Surrogate-model predictions

formula, space group, case, method, result
monoclinic HfO2, -, Si atom at an interstitial site carrying total charge -2, ML-predicted r2SCAN, migration energy 1.92 eV
zinc-blende CdTe, -, "interstitial vanadium diffusion, neutral", ML-predicted r2SCAN, migration barrier 0.76 eV
Al2O3, R-3c, "Mn on Al moving with a neighbouring V_Al in charge state -3, corundum", estimated r2SCAN, migration barrier 2.51 eV
TiN, Fm-3m, "migration of interstitial He, rock-salt", ML-estimated r2SCAN, hopping barrier for long-range diffusion 0.64 eV
bixbyite In2O3, -, interstitial Ti [+3], surrogate r2SCAN, rate-limiting migration barrier 1.42 eV
ZnS, F-43m, "interstitial Ru carrying total charge +4, zinc-blende", surrogate r2SCAN, migration barrier 1.57 eV
YOF, -, "B_Y-V_Y pair [-3], rhombohedral", surrogate r2SCAN, migration barrier 2.43 eV
SiC, P63mc, "interstitially diffusing Mg in the +2 charge state, 4H", surrogate HSE06, migration enthalpy 2.47 eV
ZnSe, -, "Pd in interstitial configuration [0], zinc-blende", estimated r2SCAN, activation energy for migration 0.4 eV
orthorhombic YF3, -, S_F–V_F complex in charge state 0, ML-predicted r2SCAN, migration enthalpy 1.19 eV
ZnTe, -, "Be_Zn–V_Zn complex with charge -2, zinc-blende", estimated r2SCAN, migration barrier 1.52 eV
Pt, Fm-3m, "He migration by the interstitial mechanism, fcc", ML-estimated r2SCAN, migration barrier 0.48 eV
GaP, F-43m, "Si migration by the interstitial mechanism, zinc-blende, charge -2", ML-estimated r2SCAN, migration barrier 1.02 eV
ZnO, P63mc, "Zn-site Ti with an adjacent Zn vacancy, q = -1, wurtzite", ML-predicted HSE06, kinetic barrier to long-range diffusion 1.37 eV
TaN, -, "Ru_N–V_N pair, WC-type", ML-predicted r2SCAN, migration barrier 4.96 eV
SiGe, -, "interstitial I atoms carrying total charge +1, ordered zinc-blende", ML-estimated HSE06, energy barrier for diffusion (excluding formation) 1.87 eV
LiTaO3, R3c, "vanadium migration by the interstitial mechanism, rhombohedral, charge +5", ML-estimated r²SCAN, migration barrier 2.77 eV
bulk 2H-MoS2, -, +3 state of interstitial Br atoms, estimated r2SCAN, migration barrier 1.02 eV
"zircon, ZrSiO4", -, +1 state of Ni_int, ML-predicted r2SCAN, long-range migration barrier 0.37 eV
rock-salt TaC, -, Ga_C bound to a nearest-neighbour C vacancy, ML-estimated r2SCAN, migration barrier 4.41 eV
aluminum nitride (AlN), -, "vanadium hopping between interstitial positions, charge state 0", surrogate HSE06, migration barrier 1.95 eV
β-Ga2O3, -, interstitial He in charge state 0, ML-predicted r2SCAN, rate-limiting migration barrier 0.58 eV
C, Fd-3m, "H_C–V_C complex with charge -1, diamond-cubic", ML-predicted r2SCAN, migration barrier 3.96 eV
GaN, P63mc, "+1 state of Ta(i), wurtzite", ML-predicted r2SCAN, long-range migration barrier 1.44 eV